Machine-learning estimates, not calculations

formula	system	method	remark	(+4/+3) charge transition level above the VBM [eV]
hexagonal GaN	nickel interstitial defect complexed with the gallium self-interstitial	ML-estimated HSE06	shallow levels aren't counted	0.05